Estimates, from a fitted model

Columns: ML-estimated C13 [GPa]; ML-estimated volume modulus [GPa]; ML-estimated heat of formation [eV/at.]; ML-estimated volume per atom [Å^3]; ML-estimated maximum zone-centre phonon frequency [cm⁻¹]
Mn3BeCl8 11 21.7 -1.58 23.5 510